Predictions of a model fitted to DFT for materials that may not exist:

compound	space group	case	method	remark	result
RhDySi2	Cmcm	(151) surface	ML-RPBE	-	E_ads of CO (RPBE) -1.1 eV
La2OS2	Cmc21	(010) surface, from the bulk band edges	ML-r2SCAN meta-GGA	-	ionization energy 5.9 eV
Fe4Zr3O12	P4/nbm	(221) surface	ML-r2SCAN meta-GGA	-	ionization energy 6.0 eV
bromine in copper at 600 K	-	-	ML-r2SCAN meta-GGA	-	intergranular segregation free energy -1.1 eV
PCoAl4	Pmma	-	ML-r2SCAN meta-GGA	-	rigidity modulus 72 GPa
PtSi3As2	P1	O on As's site	ML-HSE06 hybrid DFT	further charges may be stable	(0/+) CTL above the VBM 0.4 eV
In0.5625Al0.375Ga0.0625As/GaAs0.8125P0.1875 heterojunction on a (001) InAs substrate	-	-	ML-HSE06 with spin–orbit coupling	this method failed a lab check	valence-band edge of In0.5625Al0.375Ga0.0625As above that of GaAs0.8125P0.1875 -0.4 eV
SrCa2Si3O9	P-1	Ni on Ca's site, in the growth that favours it most	ML-r²SCAN with HSE06 band edges	further charges may be stable	formation energy ΔEf with the Fermi level at the center of the bandgap 0.9 eV